Surrogate-model predictions

Fd-3m HfMo2(110) on Pm-3m PrMg(110) / ML-estimated r2SCAN+rVV10 / work of separation 3.03 J/m²
Pm-3m CoGa(110) on top of C2/m NbAs<sub>2</sub>(20-1) / ML-estimated r2SCAN+rVV10 / work of separation 2.34 J/m²
P3<sub>1</sub>12 V<sub>6</sub>C<sub>5</sub>(0001) on top of Fm-3m Ag(111) / ML-estimated r2SCAN+rVV10 / work of separation 2.76 J/m²
P6<sub>3</sub>/mmc PtSb(10-10) on top of Pm-3m TlBr(110) / ML-estimated r2SCAN+rVV10 (remark: this method failed a lab check: work of separation) / work of separation 0.4 J/m²
P-3m1 PtS<sub>2</sub>(0001) on top of Pnma GeS(100) / ML-estimated r2SCAN+rVV10 / work of separation 0.36 J/m²
Pmmn Cu<sub>3</sub>Al(021) on top of Pm-3m Ti<sub>3</sub>AlN(100) / ML-estimated r2SCAN+rVV10 / work of separation 3.01 J/m²
Re(0001)/HfO<sub>2</sub>(111) (baddeleyite structure) stack / ML-estimated r2SCAN+rVV10 (remark: this method failed a lab check: a work of adhesion's change between two substrates) / work of separation 1.51 J/m²
P6<sub>3</sub>/mmc Hf(0001) on top of Pmmn Cu<sub>3</sub>Ge(001) / ML-estimated r2SCAN+rVV10 / work of separation 3.58 J/m²
Ia-3 Y<sub>2</sub>O<sub>3</sub>(110) on top of P4<sub>2</sub>/nmc HfO<sub>2</sub>(100) / ML-estimated r2SCAN+rVV10 / work of separation 3.16 J/m²
Im-3m Nb(111) on top of F-43m ZnSe(110) / ML-estimated r2SCAN+rVV10 (remark: this method failed a lab check: work of separation) / work of separation 2.3 J/m²
C2 Ni<sub>5</sub>Ge<sub>3</sub>(100) on top of P6<sub>3</sub>/mmc Hf<sub>2</sub>S(10-12) / ML-estimated r2SCAN+rVV10 / work of separation 4.01 J/m²
Fm-3m ThGe(100) on Fm-3m ZrO2(111) / ML-estimated r2SCAN+rVV10 (remark: this method failed a lab check: work of separation) / work of separation 1.12 J/m²
Pnma SrH<sub>2</sub>(100) on top of Pnma Sb<sub>2</sub>S<sub>3</sub>(100) / ML-estimated r2SCAN+rVV10 / work of separation 0.45 J/m²
R-3m NaInSe<sub>2</sub>(10-14) on top of P-62m SrAs(10-10) / ML-estimated r2SCAN+rVV10 / work of separation 0.95 J/m²
P6<sub>3</sub>/mmc ZrNi<sub>3</sub>(0001) on top of I4<sub>1</sub>/amd NbBO<sub>4</sub>(110) / ML-estimated r2SCAN+rVV10 (remark: this method failed a lab check: work of separation) / work of separation 2.33 J/m²
Pm-3m VTc(110) on top of P6<sub>3</sub>/mmc Ti(10-10) / ML-estimated r2SCAN+rVV10 / work of separation 4.88 J/m²
P2<sub>1</sub>3 RhSi(100) on top of Fm-3m YSb(100) / ML-estimated r2SCAN+rVV10 / work of separation 1.57 J/m²
Pm-3m TmAu(100) on top of Pm-3n Nb<sub>3</sub>Pt(110) / ML-estimated r2SCAN+rVV10 / work of separation 3.84 J/m²
Fd-3m LaRh<sub>2</sub>(111) on top of F-43m NiMnSb(111) / ML-estimated r2SCAN+rVV10 / work of separation 3.07 J/m²
R-3m SmSI(0001) on R-3m MgCN2(01-12) / ML-estimated r2SCAN+rVV10 / work of separation 0.23 J/m²
Pm-3m TbZn(100) on top of Im-3m Li(100) / ML-estimated r2SCAN+rVV10 / work of separation 1.73 J/m²
P6<sub>3</sub>mc ZnO(10-10) on top of R-3c NaNO<sub>3</sub>(10-14) / ML-estimated r2SCAN+rVV10 / work of separation 0.81 J/m²
Fm-3m Ir(111) on top of P6<sub>3</sub>/mmc Be(0001) / ML-estimated r2SCAN+rVV10 / work of separation 5.24 J/m²
Fm-3m HfN(100) on top of Fm-3m Th(100) / ML-estimated r2SCAN+rVV10 / work of separation 2.15 J/m²
Pnma Cr<sub>3</sub>C<sub>2</sub>(001) on top of P4/mbm Hf<sub>3</sub>Si<sub>2</sub>(100) / ML-estimated r2SCAN+rVV10 / work of separation 4.08 J/m²
Ce(111)/OsB<sub>2</sub>(110) (ruthenium diboride type) stack / ML-estimated r2SCAN+rVV10 (remark: this method has passed no lab check, and failed one on pairs that react) / work of separation 3.73 J/m²
Pnma NaMgF<sub>3</sub>(010) on top of I4<sub>1</sub>/amd TiO<sub>2</sub>(112) / ML-estimated r2SCAN+rVV10 / work of separation 1.14 J/m²
Fddd TiGe2(010) on I4/mmm Ca2ZnN2(001) / ML-estimated r2SCAN+rVV10 (remark: this method failed a lab check: work of separation) / work of separation 0.94 J/m²
Fd-3m NdMg<sub>2</sub>(111) on top of F-43m BP(111)A / ML-estimated r2SCAN+rVV10 (remark: this method failed a lab check: work of separation) / work of separation 3.01 J/m²
P42/mmc PtS(101) on Pnma Sr3GeO(010) / ML-estimated r2SCAN+rVV10 / work of separation 1.87 J/m²
Pmmn Cu<sub>3</sub>Sn(100) on top of P6<sub>3</sub>/mmc BaAgSb(0001) / ML-estimated r2SCAN+rVV10 (remark: this method failed a lab check: work of separation) / work of separation 0.76 J/m²
Imm2 Cu2SnTe3(010) on Cmcm ZrSi2(010) / ML-estimated r2SCAN+rVV10 / work of separation 1.71 J/m²